Estimates for ideal, clean interfaces

According to ML-r2SCAN+rVV10, Sr(111) on TiB(101) (FeB structure) (remark: this method has passed no lab check, and failed one on pairs that react) has a work of separation of 2 J m⁻².
At the ML-r2SCAN+rVV10 level, I4/mcm Zr2Si(101) on P63/mmc Re(0001) shows a work of separation of 4 J m⁻².
At the ML-r2SCAN+rVV10 level, antifluorite K2S(110) with a hexagonal YCu5(10-10) overlayer (remark: this method failed a lab check: work of separation) shows a work of separation of 0.8 J m⁻².
At the ML-r2SCAN+rVV10 level, hexagonal K3Bi(10-10) with a cubic ScPdSb(110) overlayer shows a work of separation of 0.7 J m⁻².